Machine-learning estimates for real and hypothetical materials (not calculations)

According to ML-HSE06, on the structure from r²SCAN+rVV10, silver scandium selenide (AgScSe2) (space group Cm) has an electronic permittivity in HSE06 of 8.
At the ML-HSE06 hybrid DFT level, neodymium copper oxide (NdCu2O4) (space group C2/c) shows an electronic permittivity of 6.0.
At the ML-r2SCAN meta-GGA level, Pb3HfTi2O9 (space group Cm) shows an electronic permittivity of 6.0.
At the ML-HSE06 hybrid DFT level, nickel titanium oxide (NiTi11O20) (space group Cm) shows an electronic permittivity of 6.4.
At the ML-r2SCAN meta-GGA level, indium gallium sulfide (InGaS3) (space group R3m) shows an electronic permittivity by r2SCAN of 6.1.
At the ML-r2SCAN meta-GGA level, Zn2PF (space group Pna21) shows an electronic permittivity of 5.4.
At the ML-r2SCAN meta-GGA level, Sr(AsCl6)2 (space group I-42d) shows an electronic permittivity of 3.0.
According to ML-r2SCAN meta-GGA, Cu2Ga2B4TeS9 (space group P1) has an electronic permittivity by r2SCAN of 7.3.
At the ML-r2SCAN meta-GGA level, Cs2Sn3Te4 (space group Fmmm) shows an electronic permittivity by r2SCAN of 9.
According to ML-r2SCAN meta-GGA, bismuth magnesium thorium oxide (Bi2MgThO6) (space group P21/c) has an electronic permittivity by r2SCAN of 5.5.
According to ML-r2SCAN meta-GGA, zinc platinum oxide (Zn2PtO4) (space group C2/m) has an electronic permittivity by r2SCAN of 5.5.
At the ML-r²SCAN and r²SCAN+rVV10 level, Cd2Sn2As3P (space group C2) shows an electronic permittivity of 13.
According to ML-r2SCAN meta-GGA, K2Ca16As12At2Pt (space group Cmcm) has an electronic permittivity of 7.8.
According to ML-r2SCAN meta-GGA, TiGeBr6 (space group R3) has an electronic permittivity by r2SCAN of 5.9.
According to ML-r²SCAN and r²SCAN+rVV10, PdIn24As7Se48 (space group P1) has an electronic permittivity of 8.
According to ML-HSE06 hybrid DFT, C9H15NO4 (space group P-1) has an electronic permittivity of 2.4.
At the ML-HSE06 hybrid DFT level, Sr2TiO4 (space group Pbca) shows an electronic permittivity of 4.2.
At the ML-r²SCAN and r²SCAN+rVV10 level, Rb2VTeSe2 (space group C2/m) shows an electronic permittivity of 4.6.
According to ML-r2SCAN meta-GGA, potassium cerium actinium selenide (K2CeAcSe4) (space group P2/m) has an electronic permittivity by r2SCAN of 4.6.
At the ML-r2SCAN meta-GGA level, Ag3SeF (space group R3) shows an electronic permittivity of 7.6.
At the ML-r²SCAN+U and HSE06 level, K3BaV3As4O17 (space group Cc) shows an electronic permittivity of 3.2.
According to ML-r²SCAN+U and PBEsol+U, tungsten ytterbium oxide (WYb2O6) (space group P42/mnm) has an electronic permittivity of 5.2.
At the ML-r²SCAN+U and HSE06 level, Mg4W2Se9 (space group C2/c) shows an electronic permittivity of 8.
According to ML-r2SCAN meta-GGA, NiSbCl5 (space group Cc) has an electronic permittivity of 3.8.
At the ML-r2SCAN meta-GGA level, CaNb2O(As4O13)(As2O7) (space group C2/m) shows an electronic permittivity of 3.4.
According to ML-HSE06 hybrid DFT, barium strontium iridium oxide (Ba2SrIrO6) (space group Fm-3m) has an electronic permittivity of 4.8.
According to ML-r²SCAN and HSE06, AgTaMoO6 (space group P-31c) has an electronic permittivity of 5.5.
At the ML-HSE06 hybrid DFT level, BaAl2TeO6 (space group C2/c) shows an electronic permittivity of 3.1.
According to ML-r2SCAN meta-GGA, Ba5In2P6 (space group Pbam) has an electronic permittivity of 9.
According to ML-r2SCAN meta-GGA, ErCuSb2O8 (space group P2/c) has an electronic permittivity by r2SCAN of 6.0.
According to ML-r2SCAN meta-GGA, aluminum molybdenum oxide (AlMo3O6) (space group P3m1) has an electronic permittivity by r2SCAN of 6.1.
According to ML-r²SCAN and r²SCAN+rVV10, InSbSeS2 (space group P21/m) has an electronic permittivity of 9.